# Machine-learning estimates for materials that may not exist (not calculations)

compound; symmetry; theory; νd
CeLa2K2O6; C2/m; ML-r²SCAN shifted to the HSE06 gap; 32.5